README: all listed values are machine-learned estimates of what the stated method would give and should not be cited as calculations or measurements. Some random noise has been added.

Next is Fe at an interstitial site sitting between the Ir film and the Si (111) surface (remark: an idealized interface), where ML-r2SCAN puts the segregation energy (final minus initial energy as the dopant leaves the semiconductor interior for the best interface site) at -1.6 eV.
Next is a pair made of Zr at an interstitial site and substitutional Sn (Zr_i–Sn_C) in cubic diamond (C), where ML-HSE06 puts the binding energy (positive if they attract) (between neutral defects) at 1.51 eV.
The work of separation (relaxed separated slabs minus the joined interface, per unit area, with the impurity on its preferred side) obtained with ML-r2SCAN for ZrN (001) (rock salt type) covered first with F impurities at 1.3e15 cm⁻² and then with Ag (111) (remark: not checked against measurements) is about 0.30 J m⁻².
Question: For Nb on Zn's site next to Sc on Zn's site in wurtzite ZnO (P63mc), what is the binding energy (positive if they attract) (between neutral defects) in ML-HSE06? Answer: 0.10 eV.
ML-HSE06 puts the pair binding energy for neutral pair from neutral constituents (positive means attraction) for the (Se_{O}–Ta_{Si}) defect complex in zircon-type HfSiO4 at 0.0 eV.
Result for Sr (fcc) on Ge (111) with the Ru_i defect at the interface (remark: an idealized interface), ML-r2SCAN level, solute segregation energy (energy with the dopant at its preferred interface site less that with it in the semiconductor): about -2.42 eV.
The ML-HSE06 data give the binding energy E$_{b}$ for neutral pair from neutral constituents (> 0 is attractive) for Ru on Si's site next to Sb on Ge's site in zinc-blende SiGe (F-43m, an ordered alloy) as 1.5 eV.
Here the dopant segregation energy for Sn occupying one Si site sitting between the amorphous Ga0.7La0.3O1.5 film and the Si (100) surface (remark: an idealized interface; a learned potential made the glass) is given by ML-r2SCAN as -0.2 eV.
Note on a single Zn interstitial at the interface between ScGe and SiGe (100) (remark: an idealized interface): segregation energy (final minus initial energy as the dopant leaves the semiconductor interior for the best interface site) with ML-r2SCAN is -0.7 eV.
